{"compound": "Ca₁₂P₆N", "space_group": "R-3", "system": "neutral nitrogen monovacancy, N-rich conditions", "method": "ML-DFT-r2SCAN", "defect formation energy [eV]": 3.13}
{"compound": "Ag2Au8Zn", "space_group": "C2/m", "system": "neutral Au vacancy, Au-rich", "method": "ML-DFT-r2SCAN", "defect formation energy [eV]": 0.45}
{"compound": "BaGe2", "space_group": "P4332", "system": "neutral Ge vacancy, Ge-rich", "method": "ML-DFT-r2SCAN", "defect formation energy [eV]": 1.17}
{"compound": "RbLiZnS₂", "space_group": "P-1", "system": "neutral lithium monovacancy, Li-rich conditions", "method": "ML-r2SCAN+rVV10", "defect formation energy [eV]": 3.46}